{"formula": "BaCaMg₅Cu₂Au₂", "sg": "Cm, #8", "xc": "ML-DFT (r2SCAN)", "permittivity at 633 nm (ε1)": -12.2}
{"formula": "W₁₂Pd₃Ir", "sg": "Pmmm, #47", "xc": "ML-DFT (r2SCAN)", "lowest plasmon [eV]": 16.5}
{"formula": "Sr2Ca4Al3Au3O15", "sg": "Ima2", "xc": "ML-DFT (r2SCAN)", "electron polaron mass [m_e]": 2.17}
{"formula": "Ag₃ScNi₈", "sg": "R3m, #160", "xc": "ML-DFT (r2SCAN)", "cohesive energy [eV/atom]": 4.16}